Estimated by a model fitted to DFT

Q: What does ML-HSE06 give for As on Cu's site next to Br on O's site in Cu2O [Pn-3m] (remark: shallow levels aren't counted)?
A: The 0/-1 ionization level above the VBM is 1.54 eV.

Q: What does surrogate HSE06 give for Ag on Ge's site next to interstitial H in rutile GeO2 [P42/mnm] (remark: shallow levels aren't counted)?
A: The location of ε(-1/-2) above the valence band edge is 1.65 eV.

Task: estimate the surrogate HSE06 result for N on O's site next to interstitial vanadium (V, which isn't a vacancy) in α-Al2O3 [R-3c].
Answer: E_b (positive means attraction) for N_O[0] + vanadium_i[+3] ⇌ (N_O-vanadium_i)[+3] 0.62 eV

Q: What does ML-predicted HSE06 give for beryllium substituting for zirconium paired with tungsten on the zirconium site in monoclinic ZrO2 (remark: shallow levels aren't counted)?
A: The transition level above valence band (+2/0) is 1.03 eV.

Q: What does ML-estimated HSE06 give for a complex of Ga at a Zn site and a Zn atom at an interstitial site in wurtzite ZnO?
A: The binding energy with the Fermi level at mid-gap is -1.06 eV.

Q: What does ML-predicted HSE06 give for Pd at a Si site paired with interstitial Mn in silicon (remark: shallow levels aren't counted)?
A: The ε(+2/+1) − E_V is 0.04 eV.

Task: estimate the surrogate HSE06 result for the Li_i defect in the first coordination shell of a single C atom replacing N in Si2N2O [Cmc21] (remark: shallow levels aren't counted).
Answer: +1/0 ionization level above the VBM 1.43 eV

Q: What does estimated HSE06 give for O at a site normally held by Se with a single Cr interstitial as its nearest neighbour in bulk 2H-WSe2?
A: The equilibrium binding energy at the conduction band's bottom is 0.18 eV.

Task: estimate the estimated HSE06 result for the C_La-Si_La complex in rhombohedral LaAlO3.
Answer: binding energy when E_F lies at the conduction band's bottom 1.27 eV

Q: What does surrogate r2SCAN give for Ni on C moving with a neighbouring V_C [-2] in SiC [P63mc] (4H)?
A: The diffusion barrier is 3.93 eV.

Task: estimate the ML-HSE06 result for the Be_Al-C_Al pair in wurtzite AlN.
Answer: charge-conserving binding energy for Be_Al(-1) + C_Al(+1) → Be_Al–C_Al(0) 0.83 eV

Q: What does ML-HSE06 give for titanium substituting for tin paired with a sodium atom at an interstitial site in rutile SnO2?
A: The neutral-state association energy is 0.22 eV.

Task: estimate the ML-estimated r2SCAN result for Br on the Mo site paired with a Mo vacancy in bcc Mo.
Answer: kinetic barrier to long-range diffusion 1.53 eV

Task: estimate the ML-predicted HSE06 result for a nearest-neighbor pair of the B vacancy and a P atom occupying a B site in zinc-blende BAs.
Answer: reaction energy gain for P_B(+1) + v_B(-1) → P_B–v_B(0) 2.01 eV

Q: What does surrogate HSE06 give for indium substituting for titanium next to a Sc_Ti substitution in rutile TiO2?
A: The binding energy in the neutral charge state is 0.42 eV.

Task: estimate the estimated HSE06 result for the B_Hf-Na_i complex in monoclinic HfO2 [P21/c].
Answer: association energy for B_Hf(0) + Na_i(+1) → B_Hf–Na_i(+1) 1.22 eV

Task: estimate the ML-predicted HSE06 result for the 1NN complex of Mg occupying one Ga site with C at a site normally held by Ga in zinc-blende GaAs.
Answer: pair binding energy at total charge 0 0.52 eV

Q: What does estimated HSE06 give for B occupying one Ge site next to substitutional Al on the Si site in zinc-blende SiGe [F-43m] (an ordered alloy)?
A: The binding energy with the Fermi level at the conduction band's bottom is -0.31 eV.

Task: estimate the surrogate HSE06 result for substitutional Fe on the Mo site paired with an interstitial H atom at nearest-neighbour distance in bulk 2H-MoS2.
Answer: binding energy for all-neutral constituents 0.05 eV

Task: estimate the ML-HSE06 result for the Ca_In-Sb_Ga complex in InGaZnO4 [P2/m] (an ordered alloy).
Answer: binding energy of the neutral pair 3.19 eV

Task: estimate the estimated HSE06 result for substitutional Ba on the Zr sublattice paired with a La_Hf substitution in HfZrO4 [Pc] (an ordered alloy) (remark: shallow levels aren't counted).
Answer: transition level below conduction band (0/-1) 4.74 eV

Q: What does surrogate HSE06 give for the 1NN complex of Ca substituting for C with F at a site normally held by C in C [Fd-3m] (remark: shallow levels aren't counted)?
A: The transition level above valence band (+3/+2) is 0.03 eV.

Q: What does surrogate HSE06 give for substitutional Ge on the Ga site immediately neighbouring substitutional Ba on the Ga site in wurtzite GaN [P63mc] (remark: shallow levels aren't counted)?
A: The transition level for +1/0 relative to the VBM is 0.71 eV.

Task: estimate the estimated HSE06 result for an As_F substitution next to a Ni atom at an interstitial site in fluorite CaF2 (remark: shallow levels aren't counted).
Answer: transition level for +5/+4 relative to the VBM 1.71 eV